GeBiSi in Pnma, #62 by ML-DFT-HSE06 -> predicted energy gap 0.0 eV
GaSiAsSe in P3m1, #156 by ML-QSGW -> predicted energy gap 2.0 eV
ZrAl3CuAg2S8 in Imma, #74 by ML-DFT-HSE06 -> predicted energy gap 1.3 eV
RbMnUCl6 in P1, #1 by ML-DFT-HSE06 -> predicted energy gap 3.0 eV
Sr4Li3Ca3Zn3P8 in Cmc21, #36 by ML-DFT-HSE06 -> predicted energy gap 0.1 eV
Pt2HfS6 in P-31m, #162 by ML-DFT-HSE06 -> predicted energy gap 1.7 eV
KNb3O6(SiO3)2 in Pbcm, #57 by ML-DFT-HSE06 -> predicted energy gap 4.4 eV
LiZr2(AsO4)3 in R-3c, #167 by ML-DFT-HSE06 -> predicted energy gap 6.1 eV
CsLiTe2PtS in P-62m, #189 by ML-DFT-HSE06 -> predicted energy gap 1.1 eV
AgRu2PTe4 in P-3m1, #164 by ML-DFT-HSE06 -> predicted energy gap 0.0 eV
Ca3MoN4 in Pbca, #61 by ML-DFT-HSE06 -> predicted energy gap 3.5 eV
RbNpO2(CO3) in Pmn21 by ML-HSEsol -> predicted energy gap 4.0 eV